Rough figures, taken from calculations and perturbed at random

4H-SiC (P63mc), Al on Si's site next to a vacancy of Si by approximate HSE (remark: Al_Si–v_Si can rearrange into a lower defect) → ε(−2/−3) − Ev 2.03 eV
monoclinic ZrO2 (P21/c), N on O's site next to Sr on Zr's site by approximate HSE → ε(−1/−3) − Ev 2.29 eV